These calculated values have been blurred a little, so none is exact

Q: What does approximate r2SCAN give for interstitial cobalt (Co_i) diffusion in β-gallium oxide (C2/m) (+3 charge state) (remark: r2SCAN's barrier changed by -0.31 eV from the smaller supercell to the larger, so it may not be converged in the cell's size; At the highest saddle the closed shell isn't the lowest electronic state; If the spin changes on the way, to 4 unpaired electrons, the barrier in r2SCAN in the smaller cell could be as low as 1.05 eV; In r2SCAN, in the smaller cell, this record's own spin lies at only 0.96 eV at the highest saddle of the path with 4 unpaired electrons; If the spin changes on the way, to 2 unpaired electrons, the barrier in r2SCAN could be as low as 0.83 eV; If the spin changes on the way, to 2 unpaired electrons, the barrier in HSE06 could be as low as 0.78 eV; In r2SCAN, in the smaller cell, this record's own spin lies at only 0.80 eV at the highest saddle of the path with 2 unpaired electrons)?
A: The migration barrier (along [0 1 0]) is 1.93 eV.

Task: estimate the approximate HSE06 result for a complex of magnesium at the hafnium position and an interstitial fluorine atom (Mg_Hf–F_i) in monoclinic hafnium oxide (remark: Mg_Hf–F_i(-1) can rearrange into a lower defect; Mg_Hf–F_i can rearrange into a lower defect; F_i can rearrange into a lower defect).
Answer: binding energy (positive if they attract) (Mg_Hf(0) + F_i(-1) → Mg_Hf–F_i(-1)) 1.85 eV

Q: What does approximate HSE06 give for Al on Zr's site next to Ta on Zr's site in monoclinic ZrO2 (P21/c)?
A: The binding energy (positive if they attract) (Fermi level at the conduction band's bottom) is 0.25 eV.

Q: What does approximate HSE06 give for a complex of substitutional gallium and an interstitial sodium atom (Ga_Si–Na_i) in silicon-I?
A: The binding energy (positive if they attract) (between neutral defects) is 1.97 eV.